Estimates for ideal, clean interfaces

{"formula": "cubic LaSe(100)/cubic CoGa(110) junction", "xc": "ML-r²SCAN+rVV10", "work of separation W_sep [J/m2]": 1.74}
{"formula": "cubic V3Sb(110)/tetragonal AlInAs2(112) [zincblende (110)] junction", "xc": "ML-r²SCAN+rVV10", "remark": "this method failed a lab check: work of separation", "work of separation W_sep [J/m2]": 3.35}
{"formula": "rhombohedral KSmS2(10-14)/tetragonal PbTiO3(210) junction", "xc": "ML-r²SCAN+rVV10", "work of separation W_sep [J/m2]": 1.28}
{"formula": "rhombohedral Ni3S2(10-11)/trigonal ZrTe2(0001) junction", "xc": "ML-r²SCAN+rVV10", "work of separation W_sep [J/m2]": 0.53}